At the ML-r²SCAN+rVV10 level, 2L-Pt5P2Te4 (remark: this method failed a lab check) shows a separation energy per unit area of 0.503 J/m².

According to ML-DFT (r2SCAN), La3AgO5 [Pbcm, No. 57] has an estimated band gap of 2.82 eV.